Estimates, from a fitted model

Columns: ML-estimated highest phonon frequency [cm⁻¹]; ML-estimated Debye temperature [kelvins]; ML-estimated thermal conductivity λ [W/(m K)]; ML-estimated formation enthalpy [eV/atom]
KRbF3 is 355 217 1.4 -2.51
LiCoP is 463 432 16 -0.69
Fe2TiO3.9Se0.1 is 697 465 2.7 -2.20
K3Mn3Sb2I15 is 183 107 0.48 -0.79
AlSe is 445 243 14 -0.98
EuNa2Co2Se5 is 255 195 1.3 -1.00
Sc2Te2.94O0.06 is 265 231 1.5 -1.43
TiCdTeO6 is 737 414 3.7 -1.95
KCuSi2 is 587 278 3.6 0.03
CaFeAlO4 is 815 568 5.3 -2.81
CaIr0.85Rh0.15O3 is 680 395 3.5 -1.94
Cs0.8Tl0.2CuCoF6 is 599 246 1.4 -2.27
Ba2B5HSe10 is 1323 179 1.2 -0.71
TaNiTe2 (P21/c, monoclinic) is 246 172 2.6 -0.42
Sc0.8Ho0.2 is 214 279 12 -0.12
CrPSe4 is 486 210 3.3 -0.40
Na2MoF6 is 603 329 2.6 -2.86
EuPd2Ge0.15Si1.85 is 347 266 18 -0.84
Sr9Ce3WO18 is 698 383 2.2 -3.30
Pr0.04Sr0.96Ni2Ge2 is 240 283 16 -0.53
FeNb2S5 is 411 351 3.4 -1.13
CdPr2S4 is 322 245 1.6 -1.89
V0.1Mo0.9N1.03 is 657 648 19 -0.56
Ca0.92Cd0.08CoTiO4 is 776 529 2.2 -2.74